Within ML-r2SCAN meta-GGA, Al4GaCu2AuO8 (P-6m2, #187) is found to have a formation energy of -2.37 eV/atom. TlPtBr4 (P21/c) was studied in ML-r²SCAN+rVV10, where its formation energy equals -0.56 eV/atom. Rb3Cs4O2I3 (Immm) was studied in ML-r²SCAN+rVV10, where its formation energy equals -1.49 eV/atom. BaP2O6 (P-1, #2) was studied in ML-r2SCAN meta-GGA, where its formation energy equals -2.72 eV/atom.